Predictions of a model fitted to DFT for possibly hypothetical materials.

We ran ML-r2SCAN with HSE06's shift on (TiO2)0.6(BaO)0.4 glass (remark: a learned potential made the glass; this method failed a lab check) and found that its refractive index at a wavelength of 633 nm is 2.02. When monoclinic ordered YGa0.5Al0.5O3 [P2_1/c] (T = 300 K) is calculated with ML-r²SCAN, the phonon thermal conductivity parallel to c is 9 W/(m K). We ran ML-r2SCAN+rVV10, against HSE06's band edges on C on N's site in Zn(N3)2 [P21/c] and found that its depth of the defect's deepest level from the nearer band edge is 1.4 eV. We ran ML-r2SCAN+rVV10 on R-3 TiNb3O6(10-11) on C2/c SnNb2O6(11-1) and found that its shortest interatomic distance across the interface is 1.9 Å.